Sn3Pt6Se5S5 (C2/c) by ML-r²SCAN → binding energy of the electron polaron 7 meV